Surrogate-model predictions

Mo(111)/Zr3Al3C5(0001) by estimated r²SCAN+rVV10 => work per unit area to separate the interface into two free surfaces 3.07 J m⁻²
TiB(101) with an AgMg(110) overlayer by estimated r²SCAN+rVV10 (remark: this method has passed no lab check, and failed one on pairs that react) => reversible work per unit area to separate the interface into two free surfaces 2.68 J m⁻²
P213 PtAl(100) on P63/m Nb3Se4(10-10) by estimated r²SCAN+rVV10 => work per unit area to separate the interface into two free surfaces 1.48 J m⁻²
trigonal La2O3(0001)/KBr(100) by estimated r²SCAN+rVV10 => work per unit area to separate the interface into two free surfaces 0.33 J m⁻²
P-3m1 Sb2Te(0001) on P21/c MoO2(10-1) by estimated r²SCAN+rVV10 => work per unit area to separate the interface into two free surfaces 0.34 J m⁻²
rutile-structured TiO2(101) with a La(111) overlayer by estimated r²SCAN+rVV10 (remark: this method failed a lab check: a work of adhesion's change between two substrates) => reversible work per unit area to separate the interface into two free surfaces 2.17 J m⁻²
Mo(110)/YGe3(010) by estimated r²SCAN+rVV10 => work per unit area to separate the interface into two free surfaces 4.2 J m⁻²
C-terminated Ti3AlC(001) with a CuAu(101) overlayer by estimated r²SCAN+rVV10 (remark: this method has passed no lab check, and failed one on pairs that react) => reversible work per unit area to separate the interface into two free surfaces 2.61 J m⁻²
Rb2PbCl6(110)/RbBr(100) by estimated r²SCAN+rVV10 => work per unit area to separate the interface into two free surfaces 0.15 J m⁻²
Pm-3m TiRe(100) on I4/mmm Sr4As2O(001) by estimated r²SCAN+rVV10 (remark: this method failed a lab check: work of separation) => work per unit area to separate the interface into two free surfaces 1.8 J m⁻²
KI(100)/Sr2Ge(100) by estimated r²SCAN+rVV10 => work per unit area to separate the interface into two free surfaces 0.44 J m⁻²
LaNi2(111)/Ta2C(10-10) by estimated r²SCAN+rVV10 => work per unit area to separate the interface into two free surfaces 4.25 J m⁻²
cubic PbTiO3(110)/KNbO3(010) by estimated r²SCAN+rVV10 => work per unit area to separate the interface into two free surfaces 2.46 J m⁻²
Ti5Si4(101)/MgCu2(100) by estimated r²SCAN+rVV10 => work per unit area to separate the interface into two free surfaces 2.95 J m⁻²
K(110)/TcP3(100) by estimated r²SCAN+rVV10 (remark: this method failed a lab check: work of separation) => work per unit area to separate the interface into two free surfaces 1.07 J m⁻²
La-terminated La2SiO5(010) with an Au(001) overlayer by estimated r²SCAN+rVV10 (remark: this method failed a lab check: a work of adhesion's change between two substrates) => reversible work per unit area to separate the interface into two free surfaces 0.82 J m⁻²